At the ML-r²SCAN with HSE06 band edges level, the LaPd₃/GaAs (001) interface (remark: this method failed a lab check) shows an electron barrier of 0.56 eV. According to ML-r²SCAN+rVV10, Mo(110) on BeAl2O4(101) (olivine structure) (remark: this method failed a lab check) has a work of separation of 1.82 J/m². At the ML-r²SCAN+rVV10 level, amorphous Se-As-S (4 at.% As and 4 at.% S, balance Se) (remark: a learned potential made the glass) shows a formation energy of 0.09 eV/atom. According to ML-r²SCAN+rVV10 with HSE06 band edges, Ti(0001) on BeO(11−20) (wurtzite structure) has an electron barrier of 4.50 eV.